## Cs2V3Ir5O16 (space group Amm2)
an ML model of the bands' velocities (r2SCAN, with PBEsol's spin-orbit correction) results
plasma energy in r2SCAN: 0.99 eV

## Cs2Tl3Ge (space group C2/m)
ML-r2SCAN+rVV10 results
estimated band gap: 0.00 eV

## Ca6N3IH2 (space group P-3m1)
ML-r2SCAN+rVV10 results
estimated band gap: 2.43 eV

## Sc3GeS2 (space group Immm)
ML-PBEsol with spin–orbit coupling results
resistivity at 300 K: 17.8 μΩ cm